ML-DFT (r2SCAN) predicts that Ni3Sn7 in P-1 has a crystallographic density D_x of 8.03 g/cc. ML-DFT (r2SCAN) predicts that CaY2F8 in I422, tetragonal has a Θ_D from the first moment of the phonon DOS of 512 K. ML-r2SCAN+rVV10 predicts that amorphous Hf85Ta15 oxide (remark: a learned potential made the glass) has a mean bond length of 2.090 Å. ML-DFT (r2SCAN) predicts that SrCaNb4Ge2 in Amm2 has a bandwidth of hyperbolic dispersion of 0.010 eV.